ML estimates for real and hypothetical materials (not first-principles results):

| Formula | Space group | Case | Method | Defect formation energy [eV] |
|---|---|---|---|---|
| GeAs2PdS5 | C2/c | neutral S vacancy, S-rich | ML-r²SCAN+rVV10 | 1.3 |